AgGa14Al (Im-3m, cubic) / ML-r2SCAN, quasi-harmonic to first order / direction-averaged linear expansion coefficient α_L(300 K) computed with the r2SCAN functional 24.0 ppm/°C
Nb7C2 (Cmc21) / ML-r2SCAN, quasi-harmonic to first order / direction-averaged linear expansion coefficient α_L(300 K) computed with the r2SCAN functional 5.3 ppm/°C
TaRh2 (Immm, orthorhombic) / ML-r2SCAN, quasi-harmonic to first order / direction-averaged linear expansion coefficient α_L(300 K) computed with the r2SCAN functional 7.9 ppm/°C
Ta3AlB4 (Pmmm, orthorhombic) / ML-r2SCAN meta-GGA / average linear thermal expansivity at T = 300 K 6.1 ppm/°C
Ba7Sn3N5 (Cmmm, orthorhombic) / ML-r2SCAN meta-GGA / average linear thermal expansivity at T = 300 K 15.3 ppm/°C
Cu2VO5 (Pnnm, orthorhombic) / ML-r2SCAN+U / average linear thermal expansivity at T = 300 K 10.0 ppm/°C
Y3Mg9Si14As10P9 (Cc, monoclinic) / ML-r2SCAN, quasi-harmonic to first order / direction-averaged linear expansion coefficient α_L(300 K) computed with the r2SCAN functional 6.5 ppm/°C
BaMnO3 (R-3m) / ML-r2SCAN, quasi-harmonic to first order / direction-averaged linear expansion coefficient α_L(300 K) computed with the r2SCAN functional 10.7 ppm/°C
Lu3BO6 (Cmc2_1, orthorhombic) / ML-r2SCAN, quasi-harmonic to first order / direction-averaged linear expansion coefficient α_L(300 K) computed with the r2SCAN functional 7.9 ppm/°C
Ta3Pd4Ge (P4/mmm) / ML-r2SCAN, quasi-harmonic to first order / direction-averaged linear expansion coefficient α_L(300 K) computed with the r2SCAN functional 9.8 ppm/°C
V2GaO (P6_3/mmc, hexagonal) / ML-r2SCAN, quasi-harmonic to first order / direction-averaged linear expansion coefficient α_L(300 K) computed with the r2SCAN functional 10.5 ppm/°C
TiV3In2C2 (P3m1, trigonal) / ML-r2SCAN, quasi-harmonic to first order / direction-averaged linear expansion coefficient α_L(300 K) computed with the r2SCAN functional 8.2 ppm/°C